formula, symmetry, theory, remark, estimated band-gap energy [eV]
LiScO2, Fd-3m, ML-DD-r2SCANH with spin-orbit coupling, -, 7.10
Ca4SiP4, C2, ML-HSE, -, 1.60
Bi2Sb2TeSe5S2, Cm, ML-HSE, -, 1.07
C29H35SeO6, P1, ML-HSE, -, 3.33
Ga4GeC4, P6_3mc, ML-evGW0, -, 1.61
Zn3(ScO3)2, Pnnm, ML-HSE, -, 4.09
Sc2NiTiO6, R-3, ML-HSE, -, 4.43
SF4, P2_12_12_1, ML-HSE06+D3, -, 6.79
CaBi2O6, P-31m, ML-HSE, -, 2.69
Mg4Hg8TeSe3S8, P-1, ML-HSE, -, 1.09
LiYO3, R-3, ML-HSE, -, 5.46
Sc3Bi2Te, P-3m1, ML-HSE, -, 0.00
In9As3OsAu21, Im-3, ML-HSE06 with spin-orbit coupling, -, 0.00
NaSm3Ti2Sb2O14, P2/c, an ML model of an optimally tuned hybrid with spin-orbit coupling, 4f levels left out, 4.99
β-Ba(OH)2, -, ML-GW (G0W0 from r2SCAN), -, 7.46
Rb2SnCl2F2, I4/mmm, ML-HSE, -, 3.14
GdY17BiGa5O36, Cm, ML-HSE, -, 4.14
Cs4Fe2MoPb2I10F6, P-1, ML-HSE, -, 1.85
Rb4ThPu3S8, P-4m2, ML-HSE, -, 0.00
TiVSi, Pmma, ML-HSE, -, 0.00
Na2Ga2GeP4, P-42_1m, ML-G0W0 with spin-orbit coupling, -, 1.16
Ba2InSbS5, Cmc2_1, ML-HSE, -, 1.90
Sr9W3O2, P-3m1, ML-HSE06 with spin-orbit coupling, -, 0.00
InGa3Cl8, C2/m, ML-HSE, -, 4.14